Formula	Symmetry	System	Theory	Remark	Result
In0.125Ga0.875P/GaAs0.625Sb0.375 on GaAs(001)	-	-	ML-HSE06 + spin-orbit coupling	this method failed a lab check	valence band lineup (first layer measured from the second layer) -0.87 eV
a-Hf-H-Ag-O (15 at.% H, 5 at.% Ag and 2 at.% O, balance Hf, density 2.341 g/cm³)	-	-	ML-r2SCAN+rVV10	a learned potential made the glass	formation energy per atom (E_form) -0.05 eV/atom
RaNi6Ga4	P-6m2, No. 187	neutral vacancy on the Ga sublattice (VGa), Ga-rich	ML-r²SCAN	-	E_f 1.86 eV
Au2ZrNi	Cmcm, No. 63	(021) face	ML-r²SCAN	-	E_ads(F) from r2SCAN -1.88 eV
CdCo(AsO4)(OH)	Pnma, No. 62	-	ML-HSE	-	estimated band gap 3.07 eV
Rb3TeSe2	P-62m, No. 189	-	ML-r2SCAN+rVV10	-	K_0 16.0 GPa
Sr2ScRh3O8	P2_1/c, No. 14	-	ML-r2SCAN+U	-	K_0 140 GPa
cubic TaC(100)/tetragonal BAsO4(100) contact	-	-	ML-r2SCAN+rVV10 with HSE06 band edges	this method failed a lab check	Schottky barrier height for electrons 1.08 eV